According to ML-HSE, a (100)-oriented surface of cadmium zirconium oxide Cd$_{3}$Zr$_{2}$O$_{7}$ in Cmc2$_{1}$ (from the bulk band edges) has an ionisation energy of 6.80 eV.
According to ML-r²SCAN, a (241)-oriented surface of yttrium titanium molybdenum nitride Y$_{4}$Ti$_{14}$MoN$_{19}$ in Cmm2 has a specific surface energy of 1.47 J/m².
At the ML-r2SCAN+D4 level, Sb3Te2 in Amm2 shows an E$_{f}$ of -0.03 eV/atom.
According to ML-r2SCAN+rVV10, the manganese iridium selenide MnIrSe$_{4}$ in P2/m has an estimated bandgap of 0.00 eV.
At the ML-r2SCAN+rVV10 with HSE06 band edges level, Ir (001) bonded to thortveitite-type Y$_{2}$Si$_{2}$O$_{7}$ (110) shows a barrier height Φ$_{Bn}$ of 2.89 eV.
According to ML-r²SCAN, the zinc indium sulfide ZnIn$_{2}$S$_{4}$ in I$\bar{4}$ has a mean κ$_{lat}$ at 300 K with no phonon–isotope scattering (r2SCAN phonon BTE) of 8.2 W/(m·K).
According to ML-r2SCAN+rVV10 with HSE06 band edges, Ta (111)/ML PdSe$_{2}$ (remark: this method failed a lab check) has a barrier height Φ$_{Bn}$ of 1.33 eV.
According to ML-r2SCAN, quasi-harmonic to first order, Tl4As23 in P321 has a direction-averaged linear expansion coefficient α$_{L}$(300 K) computed with the r2SCAN functional of 16.3 10⁻⁶/K.
According to ML-r2SCAN+rVV10 with HSE06 band edges, I-42d CuAlS2(101) on Pnma LaScO3(100), fit 4 has a valence-band edge of CuAlS$_{2}$ above that of LaScO$_{3}$ of 2.37 eV.
At the ML model of the study of adsorption in HSE06+D4 (starting from r2SCAN's structures) level, a (211)-oriented surface of Zr-Ti-Ir compound ZrTiIr$_{2}$ in P4/mmm shows an energy of adsorption of OH from the D4-corrected HSE06 hybrid functional of -2.06 eV.
At the ML-r2SCAN+D3 level, amorphous In$_{15}$Ge$_{13}$Sb$_{9}$Se$_{63}$ (at.%) (remark: a learned potential made the glass) shows a formation energy per atom of -0.37 eV/atom.
According to ML-HSE06+SOC, GaAs/InAs on GaAs(001) (remark: this method failed a lab check) has a valence-band edge of GaAs above that of InAs of -0.35 eV.
According to ML-r²SCAN, Cs$_{3}$Sn$_{2}$As$_{9}$Os$_{4}$O$_{36}$ in P$\bar{1}$ has a static dielectric constant ε$_{0}$ of 9.2.
At the ML-HSE level, Ru$_{2}$Tl$_{4}$OCl$_{10}$ in I4/mmm shows an estimated bandgap of 1.45 eV.
According to ML-r²SCAN, LiGeB$_{3}$ in Pa$\bar{3}$ has a compression modulus of 121 GPa.
According to ML-r²SCAN, Ni2Rh5Pt in I4/mmm has a Drude plasma energy ħΩ_p of 6.19 eV.
At the ML-r2SCAN+rVV10 level, the lanthanum platinum silicide La$_{4}$Pt$_{3}$Si in Pmm2 shows a rigidity modulus of 21.8 GPa.
According to ML-r2SCAN+rVV10, monolayer phosphorene on Ir(111) has an unrelaxed work of separation W$_{sep}$ of 3.42 J/m².
According to ML-r²SCAN, the (010) surface of Ti6N5 in C2/m has a specific surface energy of 1.74 J/m².
According to ML-r²SCAN, the Sr-Nb-Pb compound Sr$_{6}$Nb$_{2}$Pb$_{3}$ in R3 has a Drude plasma energy ħΩ_p of 1.03 eV.
According to ML-r2SCAN+rVV10, the cesium lanthanum hafnium selenide Cs$_{2}$La$_{2}$HfSe$_{6}$ in C2/m has an estimated bandgap of 2.18 eV.
At the ML-HSE06+SOC level, Zn0.4375Cd0.5625Se/Al0.6875Ga0.3125As on InP(001) (remark: this method failed a lab check) shows a valence-band edge of Zn$_{0.4375}$Cd$_{0.5625}$Se above that of Al$_{0.6875}$Ga$_{0.3125}$As of -0.68 eV.
According to ML-r²SCAN, the vanadium ruthenium boride VRuB$_{2}$ in Pmc2$_{1}$ has an estimated bandgap of 0.00 eV.
At the ML-r2SCAN+D3 level, amorphous Si$_{9}$As$_{36}$Se$_{55}$ (at.%) (remark: a learned potential made the glass) shows a formation energy per atom of -0.11 eV/atom.
According to ML-HSE, Cd-site Pr in CdSb$_{2}$O$_{6}$ in P4$_{2}$/mnm (remark: further charges may be stable; 4f levels left out) has a (+/0) CTL above the VBM of 2.33 eV.
According to ML-r²SCAN, the (102) surface of Rb3AcF6 in P21/c has a specific surface energy of 0.28 J/m².
According to ML-r2SCAN+U, Cu2CoMn3(PO4)6 in P1 has an estimated bandgap of 0.34 eV.
At the ML-HSE06+SOC level, the In$_{0.5}$Ga$_{0.5}$As$_{0.0625}$Sb$_{0.9375}$–Zn$_{x}$Mg$_{1-x}$Se (x = 0.125) heterointerface, coherently strained to (110)-oriented InP (remark: this method failed a lab check) shows a valence-band edge of In$_{0.5}$Ga$_{0.5}$As$_{0.0625}$Sb$_{0.9375}$ above that of Zn$_{0.125}$Mg$_{0.875}$Se of 2.54 eV.
According to an ML model of the study of adsorption in HSE06 (starting from r2SCAN's structures), the NbSn$_{3}$GeAuSe$_{3}$ (001) surface in P4/nmm has an energy of fluorine adsorption with the Heyd–Scuseria–Ernzerhof (HSE06) functional of 0.31 eV.
At the ML-r2SCAN+rVV10 with HSE06 band edges level, the Li interstitial in C$_{9}$H$_{10}$Br$_{2}$N$_{2}$O$_{3}$ in P$\bar{1}$ (remark: further charges may be stable) shows a (+/0) CTL above the VBM of 2.90 eV.
At the ML-r2SCAN+rVV10 level, the (010) surface of Mg3PaN4 in P2/c shows a work function Φ of 4.32 eV.
At the ML-r2SCAN+rVV10 level, the cesium zirconium oxide Cs$_{2}$ZrO$_{3}$ in Cmce shows a CBM effective mass of 0.54 m_0.